## melt-quenched amorphous La₀.₃₆Zr₀.₂₉Y₀.₂₁Si₀.₁₄O₁.₇₁₅
ML-r2SCAN with HSE06's shift results
remark: a learned potential made the glass; this method failed a lab check
predicted Tauc gap energy E_T: 5.40 eV

## melt-quenched amorphous Ge₀.₅₆Se₀.₂S₀.₂₄
ML-r2SCAN with HSE06's shift results
remark: a learned potential made the glass; this method failed a lab check
predicted Tauc gap energy E_T: 0.69 eV

## amorphous Hf47Al29Ti19La5 oxynitride with 31% N
ML-r2SCAN with HSE06's shift results
remark: a learned potential made the glass; this method failed a lab check
predicted Tauc gap energy E_T: 3.46 eV

## amorphous Si50Al38Ti12 oxide
ML-r2SCAN with HSE06's shift results
remark: a learned potential made the glass; this method failed a lab check
predicted Tauc gap energy E_T: 4.47 eV

## amorphous Zn oxynitride with 66% N
ML-r2SCAN with HSE06's shift results
remark: a learned potential made the glass; this method failed a lab check
predicted Tauc gap energy E_T: 1.78 eV

## amorphous Mg52Si37Ba11 oxide
ML-r2SCAN with HSE06's shift results
remark: a learned potential made the glass; this method failed a lab check
predicted Tauc gap energy E_T: 5.69 eV

## amorphous Ga77Zr18Ti5 oxide
ML-r2SCAN with HSE06's shift results
remark: a learned potential made the glass; this method failed a lab check
predicted Tauc gap energy E_T: 4.19 eV

## melt-quenched amorphous Ge₀.₀₆As₀.₁₉Te₀.₄₂S₀.₃₃
ML-r2SCAN with HSE06's shift results
remark: a learned potential made the glass; this method failed a lab check
predicted Tauc gap energy E_T: 0.92 eV

## amorphous B50Si28Ge14P8 oxide
ML-r2SCAN with HSE06's shift results
remark: a learned potential made the glass; this method failed a lab check
predicted Tauc gap energy E_T: 6.45 eV

## melt-quenched amorphous Hf₀.₃₅Ga₀.₃₅Ta₀.₂₂Zr₀.₀₈O₁.₉₃₅
ML-r2SCAN with HSE06's shift results
remark: a learned potential made the glass; this method failed a lab check
predicted Tauc gap energy E_T: 4.96 eV

## amorphous As12Na8Se80
ML-r2SCAN with HSE06's shift results
remark: a learned potential made the glass; this method failed a lab check
predicted Tauc gap energy E_T: 1.46 eV

## melt-quenched amorphous SiCaOxNy (Si:Ca = 95:5, O:N = 50:50)
ML-r2SCAN with HSE06's shift results
remark: a learned potential made the glass; this method failed a lab check
predicted Tauc gap energy E_T: 5.10 eV

## melt-quenched amorphous Si₀.₁₃Te₀.₄₄Se₀.₂₂S₀.₂₁
ML-r2SCAN with HSE06's shift results
remark: a learned potential made the glass; this method failed a lab check
predicted Tauc gap energy E_T: 0.83 eV

## melt-quenched amorphous SiAlTiOxNy (Si:Al:Ti = 72:18:10, O:N = 58:42)
ML-r2SCAN with HSE06's shift results
remark: a learned potential made the glass; this method failed a lab check
predicted Tauc gap energy E_T: 3.65 eV

## amorphous As46Ge5Se43S6
ML-r2SCAN with HSE06's shift results
remark: a learned potential made the glass; this method failed a lab check
predicted Tauc gap energy E_T: 1.48 eV

## amorphous Si71K16B13 oxide
ML-r2SCAN with HSE06's shift results
remark: a learned potential made the glass; this method failed a lab check
predicted Tauc gap energy E_T: 7.02 eV

## melt-quenched amorphous La₀.₇₄Si₀.₁Al₀.₀₉W₀.₀₇O₁.₆₅₅
ML-r2SCAN with HSE06's shift results
remark: a learned potential made the glass; this method failed a lab check
predicted Tauc gap energy E_T: 4.68 eV

## amorphous Y61Ti29W10 oxide
ML-r2SCAN with HSE06's shift results
remark: a learned potential made the glass; this method failed a lab check
predicted Tauc gap energy E_T: 4.33 eV

## melt-quenched amorphous Hf₀.₆₂Si₀.₂₆Al₀.₁₂O₁.₉₄
ML-r2SCAN with HSE06's shift results
remark: a learned potential made the glass; this method failed a lab check
predicted Tauc gap energy E_T: 5.77 eV

## amorphous K64Si19Bi17 oxide
ML-r2SCAN with HSE06's shift results
remark: a learned potential made the glass; this method failed a lab check
predicted Tauc gap energy E_T: 3.53 eV

## melt-quenched amorphous SiZnOxNy (Si:Zn = 76:24, O:N = 36:64)
ML-r2SCAN with HSE06's shift results
remark: a learned potential made the glass; this method failed a lab check
predicted Tauc gap energy E_T: 4.15 eV

## amorphous Ga9Si2S89
ML-r2SCAN with HSE06's shift results
remark: a learned potential made the glass; this method failed a lab check
predicted Tauc gap energy E_T: 2.19 eV

## amorphous Ge22As22Se45Te11
ML-r2SCAN with HSE06's shift results
remark: a learned potential made the glass; this method failed a lab check
predicted Tauc gap energy E_T: 1.22 eV

## melt-quenched amorphous Y₀.₅₆Al₀.₄₄O₁.₅
ML-r2SCAN with HSE06's shift results
remark: a learned potential made the glass; this method failed a lab check
predicted Tauc gap energy E_T: 5.58 eV